Formula  Symmetry  Case  Functional  Ionization energy [eV]
(101)-oriented K2Na2HgSb2 surface  Pbam  from the bulk band edges  ML-hybrid DFT (HSE06)  3.09
(001)-oriented Y6Am4P2Br6O13 surface  P43  from the bulk band edges  ML-DFT (r2SCAN)  4.09
AlCl2  Pnna  (100) surface, from the bulk band edges  ML-r2SCAN+rVV10  6.67
(10-12)-oriented Ca6Sc2O9 surface  P-31m  from the bulk band edges  ML-DFT (r2SCAN)  4.46
(100)-oriented Sr2BaWO6 surface  I4/m  from the bulk band edges  ML-hybrid DFT (HSE06)  6.44
(001)-oriented Cu2PuF8 surface  I222  from the bulk band edges  ML-DFT (r2SCAN)  8.26
(001)-oriented GaScO3 surface  C2/m  from the bulk band edges  ML-hybrid DFT (HSE06)  8.38
(100)-oriented LaRhO3 surface  Pbcm  from the bulk band edges  ML-hybrid DFT (HSE06)  5.16
(01-1)-oriented C18H10N4B4Ca surface  P-1  from the bulk band edges  ML-hybrid DFT (HSE06)  5.61
(0001)-oriented MgPtO3 surface  R-3  from the bulk band edges  ML-r2SCAN+U  6.10
RbNiBr3  P63/mmc  (10-14) surface, from the bulk band edges  ML-hybrid DFT (HSE06)  7.10
(201)-oriented Al7O2F17 surface  C2  from the bulk band edges  ML-DFT (r2SCAN)  10.37